- monoclinic Al2Mg4Si2Po11 (#5), Li atom occupying a Mg lattice site (LiMg): ML-DD-RSH-CAM (remark: further charges may be stable) charge-state transition level (0/+1) referenced to the VBM 0.0 eV
- monoclinic MoZn3N4 (#14): ML-r2SCAN meta-GGA high-frequency dielectric constant ε∞ (r2SCAN) 7.0
- film of cubic LiAlSi (110) on orthorhombic SiSe2 (010): ML-r2SCAN+rVV10 with HSE06 band edges VBO (LiAlSi − SiSe2) 2.3 eV
- triclinic Ca3MnO8Fe2 (#2): ML-r2SCAN+U hole eff. mass 1.4 m_e
- junction between AlAs0.75P0.25 and In0.0625Al0.9375P, pseudomorphic on GaAs(110): ML-HSE06 + spin-orbit coupling (remark: this method failed a lab check) VBO (AlAs0.75P0.25 − In0.0625Al0.9375P) 0.2 eV
- orthorhombic MnW5V6 (#71): ML-r2SCAN meta-GGA predicted E_gap 0.0 eV
- orthorhombic GaCu3AsAu3S8 (#31): ML-r2SCANh formation energy per atom -0.3 eV per atom
- orthorhombic SnSr2O4 (#74), vacant Sn site (VSn), growth conditions giving the lowest defect formation energy: ML-r2SCAN with HSE06 band edges (remark: further charges may be stable) formation energy with the Fermi level at midgap 4.9 eV
- tetragonal Al4Am2GdAcO12 (#138): ML-HSE06 hybrid DFT electronic part of the relative permittivity (εel) 4.2
- monoclinic La2TeO6 (#14), native O interstitial (O_i): ML-r2SCAN with HSE06 band edges (remark: further charges may be stable) charge-state transition level (0/+1) referenced to the VBM 1.4 eV
- rhombohedral FePd7Ti6 (#148), (11-20) surface: ML-r2SCAN meta-GGA γ_surf 1.8 J m⁻²
- Ca5YSe6 (C2/m): ML-r2SCAN, from the Fermi surface ⟨ωp⟩ 2.7 eV